Estimates, from a fitted model

# ML-estimated shear modulus G [GPa]; ML-estimated volume per atom [Å^3]; ML-estimated hardness [GPa]; ML-estimated Debye temperature [K]
Ta$_{2}$P$_{0.77}$O$_{0.23}$ | 100 15.2 13.0 320
Eu$_{2}$Zr$_{3}$ | 22 29 1.32 190
Ce$_{2}$GaPd$_{2}$ | 25 22 4.06 190
TeS$_{3}$ | 10 26 0.91 170
Hf2TbNi4As4 | 65 15.8 5.6 330
La$_{2}$AlAs$_{9}$ [#191] | 33 23 4.38 270
Zn$_{2}$IrH$_{2}$O$_{5}$ | 36 9.7 6.0 350
Mn$_{7}$Sn$_{4}$ | 44 17.4 3.46 290
Cr2AuC | 80 11.9 5.6 370
Y$_{2}$Tm$_{5}$Si$_{2}$ | 36 27 3.10 240
ScZn$_{11.6}$Ga$_{0.4}$ | 52 15.3 4.70 370
CSiTi$_{2}$ | 120 12.8 5.3 710
NiGe$_{3}$TeS$_{6}$ | 17 23 2.70 230
Bi$_{2}$Sb$_{5}$Cl$_{21}$ [#2] | 7.5 29 0.54 150
SrY$_{2}$Al$_{2}$O$_{7}$ [#139] | 110 11.3 12.8 660
NbGa$_{0.705}$C$_{0.235}$ | 100 15.3 6.2 410
La$_{2}$PNbSO$_{7}$ | 43 14.9 5.5 370
ZrNbSi | 90 17.8 11.2 420
SiC$_{1.017}$Ni$_{0.0045}$Al$_{0.0105}$ | 180 10.4 28.6 1100
Ti0.9Ga0.1 | 51 17.2 4.74 410
CoSi(BO$_{3}$)$_{2}$ | 90 8.8 12.2 770
Ni$_{2}$SiS$_{4}$ | 40 16.5 4.29 390
Sr$_{0.92}$Ni$_{4}$Sb$_{1.95}$Sn$_{10.05}$ | 39 22 4.16 250
MgCoF$_{4}$ | 45 11.4 4.05 520